* olivine-type Ca2SiSe4, Na dopant on a Ca site: ML-hybrid DFT (HSE06) (remark: further charges may be stable) (0/+1) level relative to the valence band maximum 0.21 eV
* terbium metaborate (TbB3O6) (space group C2/c), Si dopant on a B site: ML-r2SCAN with HSE06 band edges (remark: further charges may be stable; 4f levels left out) (0/+1) level relative to the valence band maximum 4.96 eV
* Al1 Ge1 P1 Sr2 (space group P2_1/m), La dopant on a Sr site: ML-r2SCAN+rVV10 with HSE06 band edges (remark: further charges may be stable) (0/+1) level relative to the valence band maximum 0.62 eV
* CsOH·3H2O (space group P2_1/c), Ba dopant on a Cs site: ML-hybrid DFT (HSE06) (remark: further charges may be stable) (0/+1) level relative to the valence band maximum 6.40 eV
* Ga1 Hg1 In1 Te4 (space group I-4), Hg-site vacancy: ML-r2SCAN+rVV10 with HSE06 band edges (remark: further charges may be stable) (0/+1) level relative to the valence band maximum 0.06 eV
* zirconium(II) chloride (ZrCl2) (space group P2_1/m), Cl-site vacancy: ML-r2SCAN+rVV10 with HSE06 band edges (remark: further charges may be stable) (0/+1) level relative to the valence band maximum 0.27 eV
* Cd3MoN4 (space group I-42m), interstitial H: ML-hybrid DFT (HSE06) (remark: further charges may be stable) (0/+1) level relative to the valence band maximum 1.84 eV
* In1 Mg3 Rb1 S2 Se6 (space group Pna2_1), native Rb interstitial: ML-r2SCAN with HSE06 band edges (remark: further charges may be stable) (0/+1) level relative to the valence band maximum 1.91 eV
* Ga1 N4 V1 Zn2 (space group I-4), N-on-Zn antisite: ML-r2SCAN with HSE06 band edges (remark: further charges may be stable) (0/+1) level relative to the valence band maximum 1.52 eV
* YVO4 (space group I41/a), interstitial H: ML-DD-RSH-CAM (remark: further charges may be stable) (0/+1) level relative to the valence band maximum 2.65 eV
* yttrium zirconate (Y2Zr2O7) (space group Pm), native O interstitial: ML-hybrid DFT (HSE06) (remark: further charges may be stable) (0/+1) level relative to the valence band maximum 0.80 eV
* MgWO4 (space group P2/c), N on O's site: ML-r2SCAN with HSE06 band edges (remark: further charges may be stable) (0/+1) level relative to the valence band maximum 1.71 eV
* RaAl4O7 (space group Pmn21), interstitial Al: ML-hybrid DFT (HSE06) (remark: further charges may be stable) (0/+1) level relative to the valence band maximum 5.96 eV
* K4 Mo4 O16 Th1 (space group C2/c), native O interstitial: ML-hybrid DFT (HSE06) (remark: further charges may be stable) (0/+1) level relative to the valence band maximum 1.54 eV
* Cu1 Nd1 S2 (space group P2_1/c), Zr dopant on a Nd site: ML-DD-RSH-CAM (remark: further charges may be stable; 4f levels left out) (0/+1) level relative to the valence band maximum 1.89 eV
* Cu2 K1 Nb1 Se4 (space group Ama2), S dopant on a Se site: ML-r2SCAN+rVV10 with HSE06 band edges (remark: further charges may be stable) (0/+1) level relative to the valence band maximum 0.01 eV
* Ag1 Ga1 S4 Si1 (space group I-4), P dopant on a Si site: ML-hybrid DFT (HSE06) (remark: further charges may be stable) (0/+1) level relative to the valence band maximum 2.46 eV
* Ga7 N8 Sc1 (space group Cm), Si dopant on a Ga site: ML-DD-RSH-CAM (remark: further charges may be stable) (0/+1) level relative to the valence band maximum 3.80 eV
* C1 Li1 Sc1 (space group F-43m), C-site vacancy: ML-DD-RSH-CAM (remark: further charges may be stable) (0/+1) level relative to the valence band maximum 1.43 eV
* GaIn3N4 (space group P-43m), N on In's site: ML-r2SCAN with HSE06 band edges (remark: further charges may be stable) (0/+1) level relative to the valence band maximum 0.97 eV
* Ag1 In3 P2 Se2 (space group P-4m2), vanadium dopant on an In site: ML-r2SCAN+rVV10 with HSE06 band edges (remark: further charges may be stable) (0/+1) level relative to the valence band maximum 0.18 eV
* perovskite lanthanum rhodium oxide, N dopant on an O site: ML-DD-RSH-CAM (remark: further charges may be stable) (0/+1) level relative to the valence band maximum 0.56 eV
* Cu6 Nb1 S8 Ta1 (space group F-43m), W dopant on a Ta site: ML-DD-RSH-CAM (remark: further charges may be stable) (0/+1) level relative to the valence band maximum 1.89 eV
* Bi1 La1 O4 Zn1 (space group P-1), O-site vacancy: ML-r2SCAN with HSE06 band edges (remark: further charges may be stable) (0/+1) level relative to the valence band maximum 2.45 eV